Surrogate-model predictions

HfH$_{2}$(112) (I4/mmm)/SrY$_{2}$O$_{4}$(001) (Pnma) stack by ML-predicted r²SCAN+rVV10 (remark: this method failed a lab check: work of separation) → work of separation 1.65 J m-2
MgF$_{2}$(110) (P4$_{2}$/mnm)/BaCeO$_{3}$(001) (Pnma) stack by ML-predicted r²SCAN+rVV10 → work of separation 1.49 J m-2
Y$_{3}$Ge$_{5}$(010) (Fdd2)/Nb$_{3}$B$_{2}$(110) (P4/mbm) stack by ML-predicted r²SCAN+rVV10 → work of separation 2.94 J m-2
LaTe(100) (Fm$\bar{3}$m)/CaO(100) (Fm$\bar{3}$m) stack by ML-predicted r²SCAN+rVV10 (remark: this method failed a lab check: work of separation) → work of separation 0.49 J m-2
FeCo(110) (Pm$\bar{3}$m)/TiGa$_{3}$(112) (I4/mmm) stack by ML-predicted r²SCAN+rVV10 → work of separation 3.83 J m-2
TiNiSn(110) (F$\bar{4}$3m)/Si$_{2}$CN$_{4}$(100) (Aea2) stack by ML-predicted r²SCAN+rVV10 → work of separation 1.69 J m-2
Ag(001) on top of KCl(001) by ML-predicted r²SCAN+rVV10 (remark: this method failed a lab check: a work of adhesion's change between two substrates) → work of separation 0.36 J m-2
V$_{3}$Sn(100) (Pm$\bar{3}$n)/Ca$_{2}$Ge(001) (Pnma) stack by ML-predicted r²SCAN+rVV10 (remark: this method failed a lab check: work of separation) → work of separation 1.87 J m-2
KTbS$_{2}$(10$\bar{1}$4) (R$\bar{3}$m)/CaMg$_{2}$As$_{2}$(10$\bar{1}$1) (P$\bar{3}$m1) stack by ML-predicted r²SCAN+rVV10 → work of separation 0.73 J m-2
Pm-3m CoAl(111) on Pnnm RuAs2(010) by ML-predicted r²SCAN+rVV10 (remark: this method failed a lab check: work of separation) → work of separation 2.92 J m-2
Ba$_{4}$Ta$_{2}$O$_{9}$(0001) (P6$_{3}$/m)/B$_{6}$P(0001) (R$\bar{3}$m) stack by ML-predicted r²SCAN+rVV10 → work of separation 0.5 J m-2
Ti$_{2}$GaN(0001) (P6$_{3}$/mmc)/MoO$_{2}$(100) (P4$_{2}$/mnm) stack by ML-predicted r²SCAN+rVV10 → work of separation 4.73 J m-2
SrRuO$_{3}$(010) (Pnma)/CaGeN$_{2}$(001) (I$\bar{4}$2d) stack by ML-predicted r²SCAN+rVV10 (remark: this method failed a lab check: work of separation) → work of separation 3.04 J m-2
Be(0001) on top of La$_{2}$SiO$_{5}$(100) by ML-predicted r²SCAN+rVV10 (remark: this method failed a lab check: a work of adhesion's change between two substrates) → work of separation 1.11 J m-2
P63/mmc Ru(10-10) on Pm-3m BaMoO3(100) by ML-predicted r²SCAN+rVV10 → work of separation 2.9 J m-2
Ru$_{5}$Si$_{3}$(100) (Pbam)/BaSb$_{2}$O$_{6}$(10$\bar{1}$1) (P$\bar{3}$1m) stack by ML-predicted r²SCAN+rVV10 (remark: this method failed a lab check: work of separation) → work of separation 2.05 J m-2